These calculated values have been blurred a little, so none is exact

approximate HSE06 hybrid DFT gives Al on Y's site next to Ca on Y's site in cubic Y2O3 in Ia-3 a transition level above valence band (0/-1) of 1.87 eV.

approximate HSE06 hybrid DFT gives the hydrogen-germanium pair (H_i–Ge_Si) in beta-Si3N4 a transition level above valence band (+1/-1) of 3.22 eV.

approximate HSE06 hybrid DFT gives the scandium-magnesium pair (Sc_Hf–Mg_Hf) in ferroelectric orthorhombic HfO2 a transition level above valence band (-1/-3) of 1.34 eV.

approximate HSE06 hybrid DFT predicts that the phosphorus-fluorine pair (P_Si–F_O) in sinoite (Si2N2O) has a transition level above valence band (+2/+1) of 1.58 eV.

approximate HSE06 hybrid DFT predicts that the oxygen-arsenic pair (O_C–As_C) in cubic diamond (C) has a transition level above valence band (+2/+1) of 0.62 eV.

approximate HSE06 hybrid DFT predicts that the vacancy-aluminum pair (V_Si–Al_Si) in 3C-SiC (remark: Al_Si–v_Si(+1) can rearrange into a lower defect; Al_Si–v_Si(0) can rearrange into a lower defect; Al_Si–v_Si can rearrange into a lower defect) has a transition level above valence band (+1/0) of 0.47 eV.

approximate HSE06 hybrid DFT gives the fluorine-fluorine pair (F_O–F_O) in theta-Al2O3 in C2/m a transition level above valence band (0/-1) of 5.66 eV.

approximate HSE06 hybrid DFT gives the manganese-lithium pair (Mn_Ga–Li_Ga) in α-GaN a transition level above valence band (-2/-3) of 2.86 eV.

approximate HSE06 hybrid DFT gives the hafnium-carbon pair (Hf_Ga–C_O) in monoclinic Ga2O3 (remark: C_O–Hf_Ga(+5) may not be converged; the host may rearrange around C_O–Hf_Ga(+3); the host may rearrange around C_O–Hf_Ga(+5)) a transition level above valence band (+5/+3) of 1.97 eV.

approximate HSE06 hybrid DFT predicts that the tantalum-strontium pair (Ta_Zr–Sr_Zr) in m-ZrO2 has a transition level above valence band (-1/-2) of 5.35 eV.

approximate HSE06 hybrid DFT predicts that Al on Sc's site next to Mg on Sc's site in cubic Sc2O3 in Ia-3 (remark: the host may rearrange around Al_Sc–Mg_Sc(+1); the host may rearrange around Al_Sc–Mg_Sc(+2)) has a transition level above valence band (+2/+1) of 0.95 eV.

approximate HSE06 hybrid DFT predicts that the scandium-magnesium pair (Sc_Ti–Mg_Ti) in tetragonal SrTiO3 (remark: sensitive to the host's soft mode; the perfect host can distort, which the reference lacks; Mg_Ti–Sc_Ti(0) has rearranged away from the named sites; the host may rearrange around Mg_Ti–Sc_Ti(0); Mg_Ti–Sc_Ti(-1) has rearranged away from the named sites; the host may rearrange around Mg_Ti–Sc_Ti(-1)) has a transition level above valence band (0/-1) of 0.12 eV.

approximate HSE06 hybrid DFT predicts that B on Al's site next to a vacancy of N in wurtzite AlN in P63mc (remark: B_Al–v_N(-3) can rearrange into a lower defect; B_Al–v_N can rearrange into a lower defect) has a transition level above valence band (-1/-3) of 5.92 eV.

approximate HSE06 hybrid DFT predicts that the tin-carbon pair (Sn_Si–C_Si) in quartz (SiO2) in P3_221 (remark: the host may rearrange around C_Si–Sn_Si(-1)) has a transition level above valence band (0/-1) of 5.84 eV.

approximate HSE06 hybrid DFT gives a nitrogen-on-oxygen substitution (N_O) in A-La2O3 (remark: N_O(+4) may not be converged; the host may rearrange around N_O(+2)) a transition level above valence band (+4/+2) of 1.4 eV.

approximate HSE06 hybrid DFT predicts that Sb on Si's site next to Te on Si's site in diamond cubic Si in Fd-3m has a transition level above valence band (+2/+1) of 0.1 eV.

approximate HSE06 hybrid DFT predicts that the carbon-beryllium pair (C_As–Be_Al) in zinc-blende AlAs has a transition level above valence band (-1/-2) of 0.59 eV.

approximate HSE06 hybrid DFT predicts that the vacancy-boron pair (V_As–B_Ga) in cubic GaAs (remark: B_Ga–v_As can rearrange into a lower defect) has a transition level above valence band (+3/+1) of -0.49 eV.

approximate HSE06 hybrid DFT gives Li on Mg's site next to Sc on Mg's site in MgO in Fm-3m a transition level above valence band (+1/0) of 0.18 eV.

approximate HSE06 hybrid DFT gives the vacancy-silicon pair (V_Hf–Si_Hf) in Hf1 O4 Zr1 in Pc (an ordered alloy) (remark: Si_Hf–v_Hf(+1) can rearrange into a lower defect; the host may rearrange around Si_Hf–v_Hf(+1); a lower state of Si_Hf–v_Hf(+1) may be missing; the host may rearrange around Si_Hf–v_Hf(0)) a transition level above valence band (+1/0) of 0.93 eV.